formula; theory; remark; unrelaxed work of separation [J/m^2]
amorphous HfSiO4 covered by Ta3Zr; ML-r2SCAN; a learned potential made the glass; 2.42
crystalline Ta3HfCd4 on amorphous HfO2 with 7 O/nm² between them; ML-r2SCAN; a learned potential made the glass; 3.20
amorphous SiO2 covered by crystalline VW; ML-r2SCAN; a learned potential made the glass; 2.28
amorphous HfO2 covered by crystalline W3HfC4; ML-r2SCAN; a learned potential made the glass; 1.98
amorphous ZrO2 covered by crystalline TaRu; ML-r2SCAN; a learned potential made the glass; 3.65
crystalline HfNbN2 on amorphous ZrO2; ML-r2SCAN; a learned potential made the glass; 1.81
amorphous Al2O3 covered by largely disordered Rh3Nb; ML-r2SCAN; a learned potential made the glass; 2.51
amorphous ZrO2 covered by largely disordered Hf3Cu; ML-r2SCAN; a learned potential made the glass; 4.55
amorphous HfSiO4 covered by Cu3Tc; ML-r2SCAN; a learned potential made the glass; 0.77
amorphous ZrO2 covered by largely disordered AlNb; ML-r2SCAN; a learned potential made the glass; 2.83
amorphous SiO2 covered by MoSc; ML-r2SCAN; a learned potential made the glass; 3.20
amorphous ZrO2 covered by crystalline Al3WC4; ML-r2SCAN; a learned potential made the glass; 3.23
amorphous ZrO2 covered by Al3Co, with 7 O/nm² at the interface; ML-r2SCAN; a learned potential made the glass; 3.16
amorphous SiO2 covered by crystalline TaN; ML-r2SCAN; a learned potential made the glass; 0.58
amorphous Al2O3 covered by TiW, with 4.5 O/nm² at the interface; ML-r2SCAN; a learned potential made the glass; 2.79
amorphous HfO2 covered by largely disordered FeAl, with 2 O/nm² at the interface; ML-r2SCAN; a learned potential made the glass; 3.16
amorphous ZrO2 covered by Nb3V; ML-r2SCAN; a learned potential made the glass; 3.53
amorphous HfO2 covered by La3Cr, with 4.5 O/nm² at the interface; ML-r2SCAN; a learned potential made the glass; 3.40
Nb3Ir on amorphous HfO2 with 7 O/nm² between them; ML-r2SCAN; a learned potential made the glass; 3.32
amorphous HfO2 covered by largely disordered HfNi, with 2 O/nm² at the interface; ML-r2SCAN; a learned potential made the glass; 4.21
amorphous HfO2 covered by crystalline W3MoC4; ML-r2SCAN; a learned potential made the glass; 1.62
amorphous Al2O3 covered by crystalline Pd; ML-r2SCAN; a learned potential made the glass; 0.98
amorphous ZrO2 covered by Mo3Au; ML-r2SCAN; a learned potential made the glass; 1.97
amorphous Al2O3 covered by Mg3Si; ML-r2SCAN; a learned potential made the glass; 1.84